Rough figures, taken from calculations and perturbed at random

[approximate HSE06] ZrO2 [P21/c], B atom at an interstitial site carrying total charge +3, monoclinic: migration barrier (along [0 0 1]) = 0.96 eV
[approximate HSE06] monoclinic HfO2, C_O-Y_Hf pair: fixed-charge binding energy (q = -2) = -0.02 eV
[approximate HSE06] monoclinic Ga2O3, first-neighbour pair formed by the S_O substitutional defect and Ti at a site normally held by Ga: binding energy (attraction positive) for S_O(0) + Ti_Ga(0) → S_O–Ti_Ga(0) = -0.3 eV
[approximate HSE06] zinc-blende GaAs, one Si atom in place of a host As atom and Be substituting for Ga on neighbouring sites: binding energy with pair and constituents neutral = -0.07 eV
[approximate HSE06] 4H-SiC, C vacancy in the first coordination shell of a single S atom replacing C (remark: S_C–v_C(+4) may not be converged): transition level below conduction band (+4/+3) = 2.32 eV
[approximate HSE06] sapphire (Al2O3), Ge on Al's site next to La on Al's site: location of ε(+2/+1) above the valence band edge = 0.32 eV